| crystal | symmetry | functional | formation energy [eV per atom] |
|---|---|---|---|
| Ti2H8Br3NaSbO | P-1 | ML-r²SCAN+rVV10 | -0.79 |
| LiHgTaS4 | I-4 | ML-r²SCAN+rVV10 | -0.86 |